monoclinic ordered Sc0.25Al0.75N in #8 / ML-r2SCAN meta-GGA / mean electron effective mass: 0.38 electron masses